Within ML-r2SCAN meta-GGA, a neutral N vacancy defect in ordered Hf0.25Ti0.75N (R-3m) (in the nitrogen-rich limit) is found to have a defect formation energy of 3.08 eV.

Within ML-r2SCAN meta-GGA, a neutral Se vacancy defect in Zn3CoSe4 (I-42m) (in the selenium-rich limit) is found to have a defect formation energy of 3.78 eV.

A neutral Ho vacancy in Ho(SO4)(OH) (P21/c) (Ho-rich) was studied in ML-r2SCAN meta-GGA, where its defect formation energy equals 15.27 eV.

A neutral Ir vacancy defect in Y3IrSi5 (P-6m2) (in the iridium-rich limit) was studied in ML-r2SCAN meta-GGA, where its defect formation energy equals 3.18 eV.

Within ML-r2SCAN meta-GGA, a neutral O vacancy defect in IrVO4 (Cmmm) (in the oxygen-rich limit) is found to have a defect formation energy of 3.58 eV.

A neutral Al vacancy defect in MgAlSbO5 (C2/c) (in the aluminum-rich limit) was studied in ML-r2SCAN meta-GGA, where its defect formation energy equals 12.55 eV.

Within ML-r2SCAN meta-GGA, a neutral Sc vacancy in Sc8PtAu2 (C2/m) (Sc-rich) is found to have a defect formation energy of 1.61 eV.

A neutral S vacancy in MgRh2S4 (Fd-3m) (S-rich) was studied in ML-r2SCAN+rVV10, where its defect formation energy equals 3.05 eV.

A neutral Mg vacancy defect in Mg2Ga4GeC2N9 (R3m) (in the magnesium-rich limit) was studied in ML-r2SCAN meta-GGA, where its defect formation energy equals 3.86 eV.

A neutral N vacancy in Li3FeN2 (Pmna) (N-rich) was studied in ML-r2SCAN meta-GGA, where its defect formation energy equals 3.00 eV.

Within ML-r2SCAN meta-GGA, a neutral Mn vacancy defect in Mn2TiS4 (C2) (in the manganese-rich limit) is found to have a defect formation energy of 2.45 eV.

A neutral Se vacancy in LiSr4PTe2Se (P63/mmc) (Se-rich) was studied in ML-r2SCAN+rVV10, where its defect formation energy equals 5.26 eV.

A neutral S vacancy defect in Ag3PS4 (P-43n) (in the sulfur-rich limit) was studied in ML-r2SCAN meta-GGA, where its defect formation energy equals 1.33 eV.

A neutral Pt vacancy defect in LaPt6Au12 (R-3) (in the platinum-rich limit) was studied in ML-r2SCAN meta-GGA, where its defect formation energy equals 0.30 eV.

Within ML-r2SCAN meta-GGA, a neutral Th vacancy defect in Th3TeO8 (P2_1/c) (in the thorium-rich limit) is found to have a defect formation energy of 12.42 eV.

Within ML-r2SCAN meta-GGA, a neutral Ag vacancy defect in Ag2HgGeTeS3 (Cm) (in the silver-rich limit) is found to have a defect formation energy of 0.43 eV.

Within ML-r2SCAN meta-GGA, a neutral Nd vacancy defect in Ra2Nd2O5 (P-1) (in the neodymium-rich limit) is found to have a defect formation energy of 10.96 eV.

A neutral Ge vacancy defect in Y6Ge3SeTe2 (C2/m) (in the germanium-rich limit) was studied in ML-r2SCAN meta-GGA, where its defect formation energy equals 2.40 eV.

Within ML-r2SCAN+rVV10, a neutral Se vacancy defect in ordered GeS0.875Se0.125 (Ama2) (in the selenium-rich limit) is found to have a defect formation energy of 2.46 eV.

A neutral O vacancy defect in Sr4MgO5 (C2/m) (in the oxygen-rich limit) was studied in ML-r2SCAN meta-GGA, where its defect formation energy equals 6.71 eV.

A neutral Ge vacancy in NbGeMg (Fdd2) (Ge-rich) was studied in ML-r2SCAN meta-GGA, where its defect formation energy equals 2.83 eV.

A neutral Ge vacancy defect in BaMgGe (P4/nmm) (in the germanium-rich limit) was studied in ML-r2SCAN meta-GGA, where its defect formation energy equals 2.69 eV.

Within ML-r2SCAN+rVV10, a neutral Sr vacancy in BaSrTi4GeO12 (I4mm) (Sr-rich) is found to have a defect formation energy of 10.21 eV.

A neutral Sb vacancy defect in CuSnSbS4 (Imma) (in the antimony-rich limit) was studied in ML-r2SCAN meta-GGA, where its defect formation energy equals 1.31 eV.